Values estimated by a neural network:

- Fr4NbSb2Cl18 (space group No. 62): ML-r2SCAN+rVV10 (remark: without LO-TO splitting) ω_max(Γ) 360 cm⁻¹
- C13H16N2O9 (space group P21): ML-r²SCAN (remark: without LO-TO splitting) ω_max(Γ) 3491 cm⁻¹
- InO2 (space group C2): ML-r²SCAN (remark: without LO-TO splitting) ω_max(Γ) 875 cm⁻¹
- BiMgF5 (space group C2/c): ML-r²SCAN (remark: without LO-TO splitting) ω_max(Γ) 543 cm⁻¹
- CsMnBr3 (space group No. 166): ML-r2SCAN+U+rVV10 (remark: without LO-TO splitting) ω_max(Γ) 208 cm⁻¹
- Sr2Ta2O7 (space group No. 63): ML-r²SCAN (remark: without LO-TO splitting) ω_max(Γ) 888 cm⁻¹
- Ge3MoO6 (space group No. 148): ML-r²SCAN (remark: without LO-TO splitting) ω_max(Γ) 785 cm⁻¹
- Zr2BeZnCl6F6 (space group No. 2): ML-r²SCAN (remark: without LO-TO splitting) ω_max(Γ) 941 cm⁻¹